Estimates, from a fitted model

Columns: ML-estimated polycrystalline shear modulus [GPa]; ML-estimated Debye temperature [K]; ML-estimated formation enthalpy [eV/atom]; ML-estimated average atomic volume [Å^3]; ML-estimated α_L [10⁻⁶/K]
Mn<sub>2</sub>InN<sub>2</sub> = 73 407 -0.35 12.2 12.2
La<sub>2</sub>GeCO<sub>7</sub> = 44.7 404 -2.86 13.1 11.3
Li<sub>0.97</sub>Ga<sub>0.399</sub>Al<sub>0.021</sub>Mn<sub>1.61</sub>O<sub>4</sub> = 59 545 -2.11 9.9 11.6
Ga0.5Bi1.5Te3 = 16.6 152 -0.26 32 16.9
RbInPd<sub>3</sub> = 25.9 195 -0.33 21 16.5
ZrPdRh = 65 300 -0.80 16.2 9.6
Ba<sub>2</sub>Al<sub>3</sub>CrO<sub>8</sub> = 45.6 432 -3.23 14.8 7.7
CsRbO = 7.0 132 -1.21 29 27.8
praseodymium titanate = 82 500 -3.62 12.4 10.6
Zr<sub>0.3</sub>Ti<sub>0.7</sub> = 37.6 321 -0.03 19.4 7.8
Sr<sub>3</sub>N = 6.9 158 -0.51 37 25.4
LaPrMnTe<sub>2</sub>O<sub>8</sub> = 41.1 324 -2.41 15.1 12.0
BaNaPd<sub>3</sub>F<sub>9</sub> = 18.1 254 -2.36 14.7 15.5
Ca<sub>2</sub>H<sub>8</sub>RuO<sub>8</sub> = 27.1 445 -1.58 8.8 17.0
Au<sub>0.8</sub>Pt<sub>0.2</sub> = 35.2 180 0.00 16.4 12.8
NdW12 = 117 318 0.05 16.8 5.5